Machine-learning estimates (not calculations):

Ti(0001)/WB(112) (α-MoB type)
functional: ML-r2SCAN+rVV10
remark: this method failed a lab check
W_sep: 5.19 J m⁻²

Ag(001)/SiO₂(001) (α-cristobalite structure)
functional: ML-r2SCAN+rVV10
remark: this method failed a lab check
W_sep: 1.30 J m⁻²